Machine-learning estimates, not calculations

Within ML-HSE06 hybrid DFT, Lu on Hf's site next to interstitial O in monoclinic HfO2 (space group P21/c) is found to have a pair binding energy for Lu_Hf^- + O_i^+ → (Lu_Hf–O_i)^0 (energy released on pairing) of 0.61 eV.